Estimates, from a fitted model

Columns: ML-estimated band gap [eV]; ML-estimated hardness [HV]
Rb₂NaYCl₆ (Fm3̄m, #225) = 6.79 67
Li0.94K0.06InS2 = 3.46 190
LaTaP₂O = 0.56 647
Ag5Hf4Ga3S15 = 2.17 290
AgAl₀.₃Ga₀.₇GeTe₄ (I4̄, #82) = 0.83 230
Li3As0.4P0.6S4 = 3.03 190
NiCl0.04Br1.96 = 2.86 120
ZnPdF₄ = 3.20 380